* K2CoO2 (space group P21/c): ML-r²SCAN+U (remark: without LO-TO splitting) highest optical phonon frequency at Γ 694 cm^-1
* In<sub>0.5625</sub>Al<sub>0.1875</sub>Ga<sub>0.25</sub>As<sub>0.625</sub>P<sub>0.375</sub>/In<sub>0.0625</sub>Al<sub>0.9375</sub>As<sub>0.5625</sub>Sb<sub>0.4375</sub> heterojunction (substrate: GaSb(110)): ML-HSE06+SOC (remark: this method failed a lab check) E<sub>v</sub>(first layer) - E<sub>v</sub>(second layer) -0.09 eV
* LaScO3/Sr0.5Pb0.5SnO3 on K0.5Na0.5NbO3(001): an ML model of a dielectric-dependent hybrid+SOC (remark: this method failed a lab check) E<sub>v</sub>(first layer) - E<sub>v</sub>(second layer) -0.47 eV
* non-crystalline Co<sub>60</sub>Nb<sub>21</sub>Hf<sub>11</sub>Si<sub>8</sub>: ML-r²SCAN (remark: a learned potential made the glass) formation energy E<sub>f</sub> -0.09 eV per atom
* gold(III) sulfide (Au<sub>2</sub>S<sub>3</sub>) (space group Pbcn), Au vacancy migration, ion charge: 3, path: the easiest: ML-HSE06 on a learned potential's paths migration energy barrier 1.13 eV
* GaN/In<sub>0.25</sub>Al<sub>0.375</sub>Ga<sub>0.375</sub>N heterojunction (substrate: GaN(10−10)): ML-HSE06+SOC (remark: this method failed a lab check) E<sub>v</sub>(first layer) - E<sub>v</sub>(second layer) 0.02 eV
* Si<sub>0.51</sub>Al<sub>0.49</sub>O<sub>1.6</sub>N<sub>0.1</sub> glass: an ML model of a learned potential density (d) 2.55 g cm⁻³
* Cd(0001)–1L-TiS<sub>3</sub> interface: ML-r²SCAN+rVV10 with HSE06 band edges (remark: this method failed a lab check) n-type SBH 0.17 eV
* In0.625Ga0.375P0.4375Sb0.5625/In0.5Al0.5P on AlAs0.3125Sb0.6875(001): ML-HSE06+SOC (remark: this method failed a lab check) E<sub>c</sub>(second layer) - E<sub>c</sub>(first layer) 0.18 eV
* Ru(0001) coating on LiYF<sub>4</sub>(101): ML-r²SCAN+rVV10 with HSE06 band edges n-type SBH 4.27 eV
* Tb<sub>2</sub>GeB<sub>2</sub>O<sub>8</sub> (space group Pbcn): ML-r²SCAN (remark: 4f levels left out) predicted band-gap energy 5.50 eV
* Rb<sub>2</sub>V<sub>4</sub>P<sub>2</sub>W<sub>3</sub>O<sub>23</sub> (space group P321): ML-r²SCAN+U effective hole mass 9.4 mₑ
* CoPo (space group P63/mmc): ML-r²SCAN shear modulus G 35.6 GPa
* Ni3B on β-Ga2O3(010): ML-r²SCAN with HSE06 band edges (remark: this method failed a lab check) n-type SBH 0.69 eV
* MgTi<sub>2</sub>O<sub>5</sub>(001)/hexagonal CdS(10-10) heterojunction: ML-r²SCAN+rVV10 with HSE06 band edges E<sub>v</sub>(film) - E<sub>v</sub>(substrate) -1.24 eV
* K<sub>2</sub>MoIBr<sub>5</sub> (space group I4mm): ML-HSE predicted band-gap energy 0.94 eV